Learned estimates of DFT results for possibly hypothetical materials (not calculations):

Ba3LaMg42Zn14Ga4 in R-3m; ML-r2SCAN; resistivity times mean free path 27.8 ×10⁻¹⁶ Ω m²
Sc3Co4Ge4 in Immm; ML-r2SCAN; resistivity times mean free path 25.7 ×10⁻¹⁶ Ω m²
Ba5PS3 in P2/m; ML-r2SCAN; resistivity times mean free path 141 ×10⁻¹⁶ Ω m²
KYbS2 in R-3m; ML-r2SCAN; resistivity times mean free path 138 ×10⁻¹⁶ Ω m²
TiHg2Te4 in Cm; ML-r2SCAN; resistivity times mean free path 230 ×10⁻¹⁶ Ω m²
SrNi2In in R-3m; ML-r2SCAN; resistivity times mean free path 12.9 ×10⁻¹⁶ Ω m²
Hf4Rh5Pt in C2/m; ML-r2SCAN; resistivity times mean free path 24.0 ×10⁻¹⁶ Ω m²
GaTi5Se8 in F-43m; ML-r2SCAN; resistivity times mean free path 137 ×10⁻¹⁶ Ω m²
CaMg3Ag in P21/m; ML-r2SCAN; resistivity times mean free path 15.5 ×10⁻¹⁶ Ω m²
TaNb2Rh3 in P4/mmm; ML-r2SCAN; resistivity times mean free path 6.6 ×10⁻¹⁶ Ω m²
V3Mn2Fe in P4/mmm; ML-r2SCAN; resistivity times mean free path 12.5 ×10⁻¹⁶ Ω m²
BaAg2Sn2 in I4/mmm; ML-r2SCAN; resistivity times mean free path 15.8 ×10⁻¹⁶ Ω m²
Hf3Mg8Zn in P3m1; ML-r2SCAN; resistivity times mean free path 26.1 ×10⁻¹⁶ Ω m²
Pd8Si2Te in C2/m; ML-r2SCAN; resistivity times mean free path 15.5 ×10⁻¹⁶ Ω m²
RuNb5 in P4/mmm; ML-r2SCAN; resistivity times mean free path 7.5 ×10⁻¹⁶ Ω m²
Sr3Re5C3N6 in Pc; ML-r2SCAN; resistivity times mean free path 48.4 ×10⁻¹⁶ Ω m²